Properties predicted by machine learning for real and hypothetical materials (not first-principles results)

ML-r2SCAN+rVV10 run on cubic SrPd2(100)/tetragonal NiSi3P4(102) interface, fit 2 (remark: this method failed a lab check) finished: work of separation W_sep = 2.20 J/m2
ML-r2SCAN+rVV10 run on ZrGa4CuTe11Au5 [P-4] finished: m_h = 0.56 m_0
ML-HSE06 hybrid DFT run on ZnAsOsSe3 [P-1, No. 2] finished: predicted energy band gap = 1.04 eV
ML-r2SCAN+rVV10 run on trigonal SrMg2As2(10-11)/trigonal HfS2(0001) interface (remark: this method failed a lab check) finished: work of separation W_sep = 0.46 J/m2
ML-r2SCAN meta-GGA run on Ta2Ni/CdTe(110) interface finished: interfacial energy γ = 1.12 J/m2
ML-HSE06 with spin–orbit coupling run on interface of Al0.625In0.375Sb with Zn0.5625Mg0.4375Se0.125Te0.875, pseudomorphic on GaSb(001) (remark: this method failed a lab check) finished: conduction band lineup (Zn0.5625Mg0.4375Se0.125Te0.875 measured from In0.375Al0.625Sb) = 0.04 eV
an ML model of the study of a defect (r2SCAN, against HSE06's band edges) run on Ca2Mg9Si6 [P21/c, No. 14], Au in an interstitial position (remark: further charges may be stable) finished: defect formation energy at mid-gap under the most favorable growth conditions = 1.46 eV
ML-r2SCAN meta-GGA run on (001) La3Ga5Al6 surface [Pmmn, No. 59] finished: work function φ = 3.81 eV
ML-r2SCAN meta-GGA run on Ag2MgGeTe3Se [P1, No. 1] finished: shear modulus = 13.6 GPa
ML-r2SCAN+U run on Ga2TiO5 [C2/c] (remark: without LO-TO splitting) finished: highest Γ-point phonon frequency = 796 cm-1
ML-r2SCAN meta-GGA run on HfPt3 [Pm-3m, No. 221] finished: Drude plasma energy ħΩ_p = 2.24 eV
ML-r2SCAN meta-GGA run on LaAg3S3 [R-3] finished: m_h = 1.22 m_0
ML-r2SCAN meta-GGA run on (01-1) Y7ScTe6N4 surface [P-1, No. 2] finished: ionization energy = 4.77 eV
ML-r2SCAN meta-GGA run on LaThCo2Si4 [Amm2] finished: bulk modulus B = 126 GPa
an ML model of the study of a defect (r2SCAN+rVV10, against HSE06's band edges) run on Ag2CdSnTe3S [Cm], interstitial Ni (remark: further charges may be stable) finished: defect formation energy at mid-gap under the most favorable growth conditions = 1.66 eV
ML-r2SCAN+rVV10 with HSE06 band edges run on trigonal ZrS2(0001)/orthorhombic SrZnO2(100) stack, fit 2 finished: valence band lineup (ZrS2 measured from SrZnO2) = -0.64 eV
ML-r2SCAN meta-GGA run on (0001) V4Ge2C3 surface [P63/mmc, No. 194] finished: work function φ = 5.50 eV
ML-r2SCAN with HSE06 band edges run on WGe2 on Si(001), with segregated As (remark: this method failed a lab check) finished: Schottky barrier height for electrons = 0.40 eV
an ML model of the study of adsorption in HSE06 (starting from r2SCAN's structures) run on (111) NiZrSe2 surface [P2/m, No. 10] finished: energy of adsorption of CO from the Heyd–Scuseria–Ernzerhof (HSE06) functional = -1.30 eV
ML-DFT (PBEsol) run on TiCuSi2 [P4/nmm] finished: predicted energy band gap = 0.00 eV
ML-r2SCAN meta-GGA run on La4ScIn5 [P4/mmm, No. 123] finished: Drude plasma energy ħΩ_p = 2.96 eV
ML-HSE06 hybrid DFT run on C5Tl4N2O7U [P21/c, No. 14] finished: predicted energy band gap = 3.39 eV
ML-HSE06 with spin–orbit coupling run on In0.6875Ga0.3125As/AlSb on InP(001) (remark: this method failed a lab check) finished: conduction band lineup (AlSb measured from In0.6875Ga0.3125As) = 0.97 eV
ML-r2SCAN meta-GGA run on (01-18) MnCu3Al4 surface [R-3m, No. 166] finished: surface formation energy = 1.19 J/m2
ML-HSE06 hybrid DFT run on La2Al2Ge2C [I4/mmm] finished: predicted energy band gap = 0.00 eV
ML-r2SCAN+rVV10 with HSE06 band edges run on Sb(0001) on ZrO2(210) (polar orthorhombic hafnia structure) finished: Schottky barrier height for electrons = 2.46 eV
ML-r2SCAN with HSE06 band edges run on krieselite (Al2GeO4F2), Sb replacing Ge, optimal growth conditions for forming the defect (remark: further charges may be stable) finished: energy of defect formation with the Fermi level at the gap centre = 1.11 eV
ML-r2SCAN+rVV10 with HSE06 band edges run on Ta(110) on LiCl(110) (rock salt structure) finished: Schottky barrier height for electrons = 3.00 eV
ML-HSE06 with spin–orbit coupling run on InAs0.75P0.25/GaAs on InAs(001) (remark: this method failed a lab check) finished: valence band lineup (InAs0.75P0.25 measured from GaAs) = -0.38 eV
ML-HSE06 with spin-orbit coupling run on Na6In8Sb7As3 [P2/c] finished: predicted energy band gap = 0.44 eV
ML-HSE06 hybrid DFT run on ZrNiTe3 [R-3, No. 148] finished: predicted energy band gap = 0.16 eV
ML-r2SCAN+rVV10 run on Cd4SiTe6 [Cc, No. 9] finished: m_h = 0.70 m_0